Throughout this document, values are a machine-learned model's estimates of what the named functional would produce, not calculations or measurements. Some random noise has been added.

The surrogate r2SCAN+rVV10 value of the work of adhesion (energy per area to part the interface into relaxed surfaces, leaving the impurity where the energy is lower) for the Nb (110)/SnO₂ (100) stack with 2.2 atoms of S per square nanometre between the layers (remark: this method failed a lab check: a work of adhesion's change between two substrates) is 3.2 J m⁻².
The surrogate HSE06 result for the E<sub>b</sub> for neutral pair from neutral constituents (energy cost of separating the pair) of Bi on Ce's site next to interstitial O in ceria (CeO2) is about 1.79 eV.
The surrogate r2SCAN prediction for the segregation energy per dopant atom of substitutional Ga at the interface between NbGe₂ and Ge (110) (remark: an idealized interface) is -0.44 eV.
Result for K (110) on C-terminated W₂C (110) with H at a dose of 9.2e14 cm^-2 trapped beneath the film (remark: this method has passed no lab check, and failed one on pairs that react), surrogate r2SCAN+rVV10 level, relaxed adhesion energy (work per area to split the interface, minimized over which surface keeps the impurity): 1.6 J m⁻².
For a cluster of two Ga and two In substituted next to a vacancy in α-Ge, the surrogate HSE06 total complex binding energy (summed formation energies of the neutral constituents minus that of the neutral cluster) is 3.2 eV.
Within the surrogate HSE06 approximation, the Eb (neutral defects, > 0 is attractive) for interstitial O next to interstitial Zr in α-quartz SiO2 (P3221) takes the value 7.2 eV.
Turning to Bi on Si's site next to interstitial C in diamond cubic Si (Fd-3m), the surrogate HSE06 binding energy E_b for neutral defects (positive = bound) amounts to about 0.75 eV.
With surrogate HSE06, the stepwise interstitial binding energy for a single Pd interstitial trapped by a vacant site bordered by two Ge in substitutional positions in Si (silicon) (remark: all defects neutral) is 3.59 eV.
For an extra Hf atom between lattice sites at the RhGe (MnP type)/SiGe (110) interface (remark: an idealized interface), surrogate r2SCAN gives the segregation energy as -3.2 eV.
Question: For Zn at an interstitial site added to a dopant-vacancy complex of composition Zn4V in diamond cubic Si (Fd-3m), what is the sequential binding energy (energy with which the preformed neutral cluster holds one further neutral interstitial) in surrogate HSE06? Answer: 2.7 eV.
Next is the Hf–Zr complex (Hf_Si–Zr_i) in zinc-blende Si0.5Ge0.5 (ordered mixed crystal), where surrogate HSE06 puts the binding energy (neutral defects, positive means attraction) at 0.88 eV.
